compound  symmetry  case  method  remark  result
Be<sub>5</sub>TeS<sub>4</sub>  I4/mmm  Te<sub>i</sub>  ML-r2SCAN with HSE06 band edges  further charges may be stable  (+/0) charge transition level above the VBM 0.9 eV
C18H24Hf2O4  P-1  -  ML-r2SCAN+rVV10  -  m<sub>h</sub>* 6 mₑ